Machine-learning estimates, not calculations

{"formula": "film of AlGaAs2 (100) [P-4m2] [zincblende (110)] on Gd2Ti2O7 (110) [Fd-3m]", "xc": "ML-estimated r²SCAN+rVV10", "work of separation W_sep [J/m^2]": 0.8}
{"formula": "P63/mcm Sc5Ge3(10-11) on R-3m TlBiTe2(0001)", "xc": "ML-estimated r²SCAN+rVV10", "remark": "this method failed a lab check: work of separation", "work of separation W_sep [J/m^2]": 1.18}
{"formula": "film of Ir (111) [Fm-3m] on HfSi2 (021) [Cmcm]", "xc": "ML-estimated r²SCAN+rVV10", "work of separation W_sep [J/m^2]": 4.82}
{"formula": "film of WC (10-10) [P-6m2] on Co2MnSi (110) [Fm-3m]", "xc": "ML-estimated r²SCAN+rVV10", "work of separation W_sep [J/m^2]": 4.35}
{"formula": "film of Ni2Si (001) [Pnma] on La (0001) [P6_3/mmc]", "xc": "ML-estimated r²SCAN+rVV10", "work of separation W_sep [J/m^2]": 3.24}
{"formula": "film of ScF3 (100) [Pm-3m] on LiOH (001) [P4/nmm]", "xc": "ML-estimated r²SCAN+rVV10", "work of separation W_sep [J/m^2]": 0.15}
{"formula": "film of Pt (100) [Fm-3m] on MgSiAs2 (110) [I-42d]", "xc": "ML-estimated r²SCAN+rVV10", "remark": "this method failed a lab check: work of separation", "work of separation W_sep [J/m^2]": 3.55}
{"formula": "film of Mo (110) [Im-3m] on Fe2B (001) [I4/mcm]", "xc": "ML-estimated r²SCAN+rVV10", "work of separation W_sep [J/m^2]": 5.35}